ML estimates (not first-principles results):

We ran ML-r2SCAN+rVV10 on FrLiHgSe2 [No. 119] and found that its conduction-band effective mass is 0.17 m₀.